# A fitted model's guesses (not first-principles results)

With ML-r²SCAN+rVV10 with HSE06 band edges, we obtain for a M-fergusonite PrNbO4(110)/orthorhombic Gd3GaO6(110) stack (remark: 4f levels left out) a valence band offset of the film with respect to the substrate of -0.12 eV.
With ML-r²SCAN, we obtain for CS2 (I-4) (temperature: 300) an isotopically pure average lattice thermal conductivity at 300 K (r2SCAN, BTE) of 9.3 W m-1 K-1.
Calculations on a neutral Ag vacancy in ScCo2AgTe2S2 (P-1) (Ag-rich) with ML-r²SCAN yield a formation enthalpy of 0.20 eV.
With ML-r²SCAN with HSE06's shift, we obtain for amorphous Hf50Al42Ti8 oxide (remark: a learned potential made the glass; this method failed a lab check) a predicted band gap energy by the Tauc method of 4.37 eV.
With ML-r²SCAN, we obtain for the (001) surface of Ho2Ti2W3 (C2/m) a work function of 3.02 eV.
Calculations on Mn3VHgClO6 (P21, #4) with ML-r²SCAN and r²SCAN+rVV10 yield a total (electronic + ionic) dielectric constant of 10.8.
Calculations on Er2PdH6 (I4/mmm, #139) with ML-r²SCAN (remark: 4f levels left out) yield a predicted band gap Eg of 0.00 eV.
Calculations on In2ReBr3Cl7 (P4/ncc, #130) with ML-r²SCAN+rVV10 yield a predicted band gap Eg of 1.68 eV.
With ML-r²SCAN+rVV10, we obtain for a stack of two PdSeS monolayers (remark: this method failed a lab check) a work of adhesion (Wad) of 0.413 J m⁻².
With ML-r²SCAN, we obtain for amorphous Cu83Mo17 (remark: a learned potential made the glass) a density (d) of 9.11 g/cc.
Calculations on the BaZrxSn1−xO3 (x = 0.5)/BaSnO3 interface, strained to BaSnO3 (001) with an ML model of a dielectric-dependent hybrid+SOC (remark: this method failed a lab check) yield a valence band offset of the first layer with respect to the second layer of 0.04 eV.
With ML-r²SCAN, we obtain for the (112) surface of Mg3GeO5 (I4/mcm) (from the bulk band edges) an ionization potential of 4.67 eV.
Calculations on NiPdP2O7 (C2/c) with ML-r²SCAN yield a compression modulus of 89 GPa.
With ML-r²SCAN+rVV10, we obtain for BaSb2Cl12 (P1, #1) a formation energy from the elements of -1.35 eV atom⁻¹.
Calculations on the (100) surface of CuHgBe2GaTe5 (P-1) with ML-r²SCAN+rVV10 yield an ionization potential of 5.06 eV.
With ML-r²SCAN, we obtain for LiMg7Be7AlZn14Se30 (C2/c, #15) an optical dielectric constant calculated with r2SCAN of 5.57.
Calculations on PdBi4 (P4/nbm, #125) with ML-r²SCAN+rVV10 yield a formation energy from the elements of -0.05 eV atom⁻¹.
With ML-r²SCAN, we obtain for In3AsS3 (Cm, #8) (remark: without LO-TO splitting) a highest optical phonon frequency at Γ of 336 cm⁻¹.
With ML-r²SCAN+rVV10 with HSE06 band edges, we obtain for orthorhombic MoO3(100) contacted by orthorhombic Cu3Ge(100) (remark: this method failed a lab check) an n-type SBH of 0.23 eV.
Calculations on Ta3Au on ZnO(0001) with ML-r²SCAN with HSE06 band edges (remark: this method failed a lab check) yield an n-type SBH of -0.81 eV.
With ML-r²SCAN, we obtain for La3IrSn3 (C2/m) a formation energy from the elements of -0.87 eV atom⁻¹.
Calculations on a trigonal Si3N4(10-10)/loellingite FeAs2(001) stack with ML-r²SCAN+rVV10 with HSE06 band edges yield a valence band offset of the film with respect to the substrate of -1.33 eV.
Calculations on Al2Ag2Ge3Pd8Au4 (P1, #1) with ML-r²SCAN yield a predicted band gap Eg of 0.00 eV.
Calculations on Na3WO4F (P4/nmm, #129) with ML-r²SCAN yield a total (electronic + ionic) dielectric constant of 5.51.
Calculations on Ca2NbCrGa3O10 (P1, #1) with ML-r²SCAN yield a total (electronic + ionic) dielectric constant of 14.8.
Calculations on RbPN2 (I-42d, #122) with ML-r²SCAN+rVV10 yield a formation energy from the elements of -0.75 eV atom⁻¹.
With ML-HSE06, we obtain for a Cl_O center in Ca3Zn3Te2O12 garnet (remark: further charges may be stable) a (0/+1) level relative to the valence band maximum of 3.69 eV.
With ML-r²SCAN, we obtain for Ba6Au5Bi (Immm, #71) a plasma frequency of 2.85 eV.
With ML-r²SCAN, we obtain for Au5Rh6Ga (Immm) a plasma frequency of 4.07 eV.
Calculations on KHoScSbTe5 (Pnma) with ML-r²SCAN yield a formation energy from the elements of -1.16 eV atom⁻¹.
With ML-r²SCAN+rVV10 with HSE06 band edges, we obtain for R-3m SrSn2As2(0001) on Fddd Sc2Se3(001) (remark: this method failed a lab check) an n-type SBH of 0.27 eV.
With ML-r²SCAN, we obtain for Hf2Zr7Rh2 (C2/m, #12) a formation energy from the elements of -0.30 eV atom⁻¹.